Within ML-r²SCAN+U and HSE06, NbUO4 (space group P21/c) is found to have a low-frequency dielectric constant of 34.

Ag3Y2RbTe5 (space group No. 14) was studied in ML-hybrid DFT (HSE06), where its estimated bandgap equals 1.6 eV.

(HfO2)0.718(Ga2O3)0.282 glass was studied in ML-DFT (r2SCAN) (remark: a learned potential made the glass), where its ε(0) equals 16.

Within ML-DFT (r2SCAN), GaNaTe2 (space group No. 15) is found to have a shear modulus μ of 10 GPa.

Within an ML model of the study of adsorption in HSE06+D4 (starting from r²SCAN's structures), the (1-21) facet of La2GeO7C (space group No. 2) is found to have an energy of adsorption of H2O from the D4-corrected HSE06 hybrid functional of -1.1 eV.

Within ML-DFT (r2SCAN), a-SiO2/(Al,Ta)O_x/a-HfO2 (Al:Ta = 75:25 in the interlayer) (remark: a learned potential made the glass; this method failed a lab check; the HfO2 is largely crystalline) is found to have a shift in threshold voltage of 0.15 V.

Within ML-DFT (r2SCAN), Na2Zn(H2Si2N7)2·2H2O (space group No. 2) is found to have a CBM effective mass of 0.6 m₀.

Within ML-DFT (r2SCAN), VPd2In (space group P4/mmm) is found to have a formation energy from the elements of -0.4 eV per atom.

A substitutional Mg impurity at the Al site in Al7ScN8 (space group No. 8) was studied in ML-hybrid DFT (HSE06) (remark: further charges may be stable), where its E(0/-) - E_VBM equals 0.8 eV.

An isolated Nb impurity in La (space group No. 191) was studied in ML-DFT (r2SCAN), where its solution enthalpy referenced to the pure solute element equals 1.2 eV.

Within ML-DFT (r2SCAN), Cu5Ga8LiTe12S3 (space group No. 3) is found to have a shear modulus μ of 26 GPa.

a Pd2Ga/4H-SiC (0001) Schottky junction was studied in ML-r²SCAN with HSE06 band edges (remark: this method failed a lab check), where its n-type SBH equals 1.5 eV.

Within ML-r²SCAN+rVV10, Sn3Co2Te4Se3 (space group No. 164) is found to have an estimated bandgap of 0.0 eV.

a ScPd/diamond (110) Schottky junction was studied in ML-r²SCAN with HSE06 band edges (remark: this method failed a lab check), where its n-type SBH equals 4.4 eV.

Within ML-r²SCAN+rVV10, monolayer Bi2Se3 on Pb(100) is found to have an ideal work of separation (unrelaxed) of 0.4 J m-2.

W2MgSr3O9 (space group No. 11) was studied in ML-hybrid DFT (HSE06), where its estimated bandgap equals 0.9 eV.

Within ML-r²SCAN+rVV10, RbSnSbTe3 (space group P21/m) is found to have a CBM effective mass of 0.27 m₀.

Ce2Cu3O8 (space group No. 2) was studied in ML-r²SCAN+U, where its effective hole mass equals 5 m₀.

Fm-3m Al(110) on P21/c La2Si2O7(011) was studied in ML-r²SCAN+rVV10 with HSE06 band edges (remark: this method failed a lab check), where its n-type SBH equals 2.9 eV.

Within ML-DFT (r2SCAN), Si0.71Al0.21Y0.08O1.719N0.09 glass (remark: a learned potential made the glass) is found to have a form. energy of -2.9 eV per atom.

Within ML-DFT (r2SCAN), the (0001) surface of NaTa2B6 (space group P6/mmm) is found to have a γ_surf of 1.0 J m-2.

indium oxide (110) (bixbyite type) with a tantalum (110) overlayer was studied in ML-r²SCAN+rVV10 with HSE06 band edges, where its n-type SBH equals -0.6 eV.

RhO2 on Ge(111) was studied in ML-r²SCAN with HSE06 band edges (remark: this method failed a lab check), where its n-type SBH equals 0.5 eV.

Within ML-r²SCAN+U, the (100) surface of Sr2InSbO6 (space group P21/c) is found to have an ionisation energy of 6.2 eV.